Estimates, from a fitted model

entry: Rb0.4Cs0.6SbS2O8 | ML-estimated band gap | 4.49 eV
"Ba2LaInTe5","ML-estimated band gap","0.93 eV"